Estimated by a model fitted to DFT

HfB12(100) (Fm-3m) on Y2Si2O7(110) (C2/m)
functional: estimated r²SCAN+rVV10
remark: this method failed a lab check: work of separation
interface separation energy: 1.41 J/m2

ScNbO4(010) (P2/c) on BeS(100) (F-43m)
functional: estimated r²SCAN+rVV10
interface separation energy: 1.93 J/m2

MgAl2O4(100) (Fd-3m) on AgIn5Se8(001) (P-42m)
functional: estimated r²SCAN+rVV10
interface separation energy: 0.61 J/m2

P63/mmc Cr2AlC(10-10) on I4/mmm Ba2ZnN2(110)
functional: estimated r²SCAN+rVV10
remark: this method failed a lab check: work of separation
interface separation energy: 1.55 J/m2

I4/mcm Cr5B3(101) on Pm-3m LuPd(111)
functional: estimated r²SCAN+rVV10
interface separation energy: 3.59 J/m2

NbN(10-10) (P-6m2) on AgCoO2(0001) (P63/mmc)
functional: estimated r²SCAN+rVV10
remark: this method failed a lab check: work of separation
interface separation energy: 1.66 J/m2

MgSiN2(010) (Pna21) on Ba2OTe(001) (P4/nmm)
functional: estimated r²SCAN+rVV10
interface separation energy: 0.79 J/m2

Ce(111) on Ta2C(01−12) (anti-CdI2 structure)
functional: estimated r²SCAN+rVV10
remark: this method has passed no lab check, and failed one on pairs that react
work of interfacial separation per unit area: 3.33 J/m2

Pm-3m SrTl(110) on P42/mnm CrO2(101)
functional: estimated r²SCAN+rVV10
interface separation energy: 2.33 J/m2

Ni3B(010) (Pnma) on NiGe(011) (Pnma)
functional: estimated r²SCAN+rVV10
interface separation energy: 3.71 J/m2

MoP2(021) (Cmc21) on Ca2PI(10-14) (R-3m)
functional: estimated r²SCAN+rVV10
remark: this method failed a lab check: work of separation
interface separation energy: 0.79 J/m2

Cmce Ga(100) on R-3m MoB2(10-14)
functional: estimated r²SCAN+rVV10
interface separation energy: 2.17 J/m2

VN(100) (Fm-3m) on SrTiO3(100) (Pm-3m)
functional: estimated r²SCAN+rVV10
remark: this method failed a lab check: work of separation
interface separation energy: 2.33 J/m2

Fe(110) (Im-3m) on ZnSb(001) (Pbca)
functional: estimated r²SCAN+rVV10
remark: this method failed a lab check: work of separation
interface separation energy: 2.34 J/m2

Pt(111) (Fm-3m) on NiSb(10-10) (P63/mmc)
functional: estimated r²SCAN+rVV10
interface separation energy: 2.5 J/m2

F-43m Li2AgSb(110) on F-43m LiZnP(110)
functional: estimated r²SCAN+rVV10
interface separation energy: 0.69 J/m2